* Sr$_3$In$_4$P$_2$Pd$_3$ (Cmmm): ML-r2SCAN meta-GGA predicted band gap 0.0 eV
* amorphous Ti$_{0.53}$Zr$_{0.3}$Si$_{0.17}$O$_2$: ML-r²SCAN+rVV10 (remark: a learned potential made the glass) formation energy -3.3 eV/atom
* amorphous Sc$_{0.54}$Zr$_{0.46}$O$_{1.73}$: ML-r²SCAN with HSE06's shift (remark: a learned potential made the glass; this method failed a lab check) predicted Tauc gap 5.2 eV
* Mo$_3$AlN$_5$(021) surface (Pmn2$_1$): ML-r2SCAN meta-GGA surface energy 2.4 J/m²
* W$_3$Sn$_3$Fe$_2$O$_{18}$ (R-3c): ML-r²SCAN+rVV10 shear modulus 53 GPa
* amorphous Si$_{0.61}$La$_{0.22}$Hf$_{0.17}$O$_{1.89}$: ML-r²SCAN+rVV10 (remark: a learned potential made the glass) Young's modulus 77 GPa
* NbInO$_4$ (P2/c), niobium antisite on the indium site (Nb$_{\mathrm{In}}$): ML-HSE06 hybrid DFT (remark: further charges may be stable) transition level above valence band (+1/0) 4.1 eV
* CeCa$_2$Si$_8$O$_{20}$ (I422): ML-r2SCAN meta-GGA hole mass 7 m_e
* Ti$_3$MgLa$_2$Ba$_2$O$_{12}$(001) surface (P1): ML-r2SCAN meta-GGA surface energy 1.1 J/m²
* GaCd$_2$SbS$_2$(023) surface (Cmc2$_1$): ML-r2SCAN meta-GGA ionization energy 5.4 eV
* RhIrZn$_4$Sr$_2$ (Pmma): ML-r2SCAN meta-GGA formation energy -0.4 eV per atom
* ScBeCsSe$_3$ (Cmcm): ML-r2SCAN meta-GGA formation energy -1.6 eV per atom